Machine-learned estimates follow: all values approximate what the named method would give, and none is a calculation or measurement. Some random noise has been added.

The short answer is that the ML-estimated HSE06 hybrid DFT stepwise interstitial binding energy for a complex of one vacancy and four Al on adjoining lattice sites in diamond cubic Si (Fd-3m) after capturing the Mn_i defect (remark: all defects neutral) is 2.6 eV.
For V2B3 on Si (100) with one titanium atom in an interstitial position at the interface (remark: an idealized interface), the interfacial segregation energy expected from ML-estimated r2SCAN meta-GGA is -2.4 eV.
Going by ML-estimated r2SCAN meta-GGA, the segregation energy (dopant energy at the best interface site minus that inside the semiconductor) for interstitial oxygen at the interface of Ge (100) with an overlayer of Al0.8Y0.2O1.5 (remark: an idealized interface; a learned potential made the glass) should be about -0.5 eV.
Question: For the Fe_Y–Pt_i pair in cubic yttrium(III) oxide, what is the complex binding energy for neutral pair from neutral constituents (positive means attraction) in ML-estimated HSE06 hybrid DFT? Answer: 2.5 eV.
Within the ML-estimated r2SCAN+rVV10 approximation, the relaxed work of separation (impurity left on the energetically preferred surface) for an overlayer of AgMg (110) on Mg-terminated MgB2 (0001) (aluminium diboride structure) with a sheet density of 2.2e14 hydrogen atoms per cm² at the buried interface (remark: this method has passed no lab check, and failed one on pairs that react) takes the value 2.0 J m⁻².
Property: dopant segregation energy; system: an interface between La5Si3 and Ge (111) containing the H_i defect (remark: an idealized interface); ML-estimated r2SCAN meta-GGA value: -1.1 eV.
With the ML-estimated HSE06 hybrid DFT functional, the stepwise interstitial binding energy for the zinc interstitial trapped by a dopant-vacancy complex of composition Al3V in diamond cubic Si (Fd-3m) (remark: all defects neutral) works out to about 2.6 eV.
Going by ML-estimated HSE06 hybrid DFT, the binding energy (positive if they attract) (between neutral defects) for a vacancy of Ce next to Mn on Ce's site in ceria (CeO2) (Fm-3m) should be 0.83 eV.
Going by ML-estimated HSE06 hybrid DFT, the binding energy for neutral pair from neutral constituents (> 0 is attractive) for a pair made of interstitial C and substitutional Zn on the Al site (C_i–Zn_Al) in aluminum nitride (AlN) should be 2.3 eV.
In the case of the fluorine interstitial at the plane of contact between PrYO3 and Ge (100) (remark: an idealized interface; a learned potential made the glass), the segregation energy (energy change on moving the dopant from inside the semiconductor to its most stable interface site) from ML-estimated r2SCAN meta-GGA is -3.01 eV.
Evaluating the association energy for neutral pair from neutral constituents (energy released on pairing) for a gallium-for-silicon substitution complexed with a chromium interstitial defect in zincblende Si$_{0.5}$Ge$_{0.5}$ (an ordered alloy) with ML-estimated HSE06 hybrid DFT gives 1.4 eV.
As for an interstitial hydrogen atom added to the vacancy-centred Te4V cluster in Si, the trap binding energy (last interstitial only, all species neutral, positive if trapped) with ML-estimated HSE06 hybrid DFT comes out at 0.7 eV.
For a B–Co defect pair (Bᵢ–Co_Ge) in Ge, we find the ML-estimated HSE06 hybrid DFT association energy for neutral pair from neutral constituents (positive if bound) to be 3.0 eV.
According to ML-estimated r2SCAN meta-GGA, the relaxed separation energy per unit area for an overlayer of Bi (0001) on NiSi (011) (MnP structure) with a sheet density of 3.8e14 fluorine atoms per cm² at the buried interface (remark: not checked against measurements) equals 0.15 J m⁻².
For Au (001) on OsO2 (110) (rutile structure) with phosphorus impurities at 6.2e14 cm⁻² between them (remark: not checked against measurements), ML-estimated r2SCAN meta-GGA gives the impurity-modified work of separation as 1.1 J m⁻².
In ML-estimated r2SCAN meta-GGA, the interface segregation energy associated with HfSn on Ge (100) with gallium occupying one Ge site at the interface (remark: an idealized interface) is about -0.5 eV.
